Machine-learning estimates, not calculations

crystal	space group	system	method	remark	result
2H-moly disulfide	P6<sub>3</sub>/mmc	Ca–Se defect pair (Ca<sub>Mo</sub>–Se<sub>S</sub>)	surrogate HSE	shallow levels aren't counted	transition level above valence band (-1/-2) 0.64 eV
bixbyite In2O3	Ia-3	La on In's site next to interstitial N	estimated HSE	-	binding energy (positive if they attract) (between neutral defects) 0.33 eV